- Ba₃CaFeNiO₉ [P4/mmm, no. 123]: ML-r2SCAN+U ε2 at 0.5 eV excluding the intraband (Drude) term 11
- Au3InAl2 [P4/mmm]: ML-r2SCAN meta-GGA ε2 at 0.5 eV excluding the intraband (Drude) term 79
- Ba2Ta5Ga5Cu5Ir3 [F-43m]: ML-r2SCAN meta-GGA ε2 at 0.5 eV excluding the intraband (Drude) term 27
- Nb₁₄Al₂NiSn₁₄Ir [P4/mmm, no. 123]: ML-r2SCAN meta-GGA ε2 at 0.5 eV excluding the intraband (Drude) term 68
- BaCo₆As₄ (barium cobalt arsenide) [C2, no. 5]: ML-r2SCAN meta-GGA ε2 at 0.5 eV excluding the intraband (Drude) term 49
- intermetallic DyHoTa₇Fe₂₈ [P2₁/m, no. 11]: ML-r2SCAN meta-GGA ε2 at 0.5 eV excluding the intraband (Drude) term 78
- CaGeAsO₆ [P312, no. 149]: ML-r2SCAN meta-GGA ε2 at 0.5 eV excluding the intraband (Drude) term 8
- Zr₆RhSb₂ (zirconium rhodium antimonide) [P6̄2m, no. 189]: ML-r2SCAN meta-GGA ε2 at 0.5 eV excluding the intraband (Drude) term 48
- Li₃La₄Ga₆Cu₄Pt₁₂ [I4/mmm, no. 139]: ML-r2SCAN meta-GGA ε2 at 0.5 eV excluding the intraband (Drude) term 78
- Ca2PtAg [P4/mmm]: ML-r2SCAN meta-GGA ε2 at 0.5 eV excluding the intraband (Drude) term 12
- Ca₂Co₄IrB₄ (calcium cobalt iridium boride) [Fmmm, no. 69]: ML-r2SCAN meta-GGA ε2 at 0.5 eV excluding the intraband (Drude) term 26
- intermetallic Ca₈Ga₂In [C2/m, no. 12]: ML-r2SCAN meta-GGA ε2 at 0.5 eV excluding the intraband (Drude) term 29
- BaAu₄Al₈Si (barium gold aluminum silicide) [Fmmm, no. 69]: ML-r2SCAN meta-GGA ε2 at 0.5 eV excluding the intraband (Drude) term 86
- Bi₄Te₂Se [P3̄m1, no. 164]: ML-r2SCAN meta-GGA ε2 at 0.5 eV excluding the intraband (Drude) term 22
- intermetallic Ca₃Sc₃In₆Pd₄ [P4₂nm, no. 102]: ML-r2SCAN meta-GGA ε2 at 0.5 eV excluding the intraband (Drude) term 71
- BaPdIrSi₂ (barium palladium iridium silicide) [Pmc2₁, no. 26]: ML-r2SCAN meta-GGA ε2 at 0.5 eV excluding the intraband (Drude) term 28
- Ca3Cu2Si4 [C2/m]: ML-r2SCAN meta-GGA ε2 at 0.5 eV excluding the intraband (Drude) term 24
- LaCoC₂ (lanthanum cobalt carbide) [P4₁, no. 76]: ML-r2SCAN meta-GGA ε2 at 0.5 eV excluding the intraband (Drude) term 9
- intermetallic SrMgIn₁₁ [C2/m, no. 12]: ML-r2SCAN meta-GGA ε2 at 0.5 eV excluding the intraband (Drude) term 190
- intermetallic CaZn₂Ti [Fm3̄m, no. 225]: ML-r2SCAN meta-GGA ε2 at 0.5 eV excluding the intraband (Drude) term 52
- Pt2Au5Zn2 [C2/m]: ML-r2SCAN meta-GGA ε2 at 0.5 eV excluding the intraband (Drude) term 73
- intermetallic Ca₂Mg₃Al [R3̄m, no. 166]: ML-r2SCAN meta-GGA ε2 at 0.5 eV excluding the intraband (Drude) term 81
- La2NiScS5 [Cmc21]: ML-r2SCAN+rVV10 ε2 at 0.5 eV excluding the intraband (Drude) term 5
- Y₄Si₃Cu [P4/mmm, no. 123]: ML-r2SCAN meta-GGA ε2 at 0.5 eV excluding the intraband (Drude) term 34
- Ga5AgPdAu3 [P4/mmm]: ML-r2SCAN meta-GGA ε2 at 0.5 eV excluding the intraband (Drude) term 90
- SnNi4P3 [P4/mmm]: ML-r2SCAN meta-GGA ε2 at 0.5 eV excluding the intraband (Drude) term 63
- Th5Sn3N [P63/mcm]: ML-r2SCAN meta-GGA ε2 at 0.5 eV excluding the intraband (Drude) term 46
- BaAgMg2Sn [I4mm]: ML-r2SCAN meta-GGA ε2 at 0.5 eV excluding the intraband (Drude) term 23
- intermetallic Y₄Ga₂Al₅ [I4/mmm, no. 139]: ML-r2SCAN meta-GGA ε2 at 0.5 eV excluding the intraband (Drude) term 56
- YGdAu4 [P4/mmm]: ML-r2SCAN meta-GGA ε2 at 0.5 eV excluding the intraband (Drude) term 22
- Ba₃TiAlZn₃Au₃ [Fm3̄m, no. 225]: ML-r2SCAN meta-GGA ε2 at 0.5 eV excluding the intraband (Drude) term 51
- Ti₂CuSi₃Ni₂ [P2₁/c, no. 14]: ML-r2SCAN meta-GGA ε2 at 0.5 eV excluding the intraband (Drude) term 57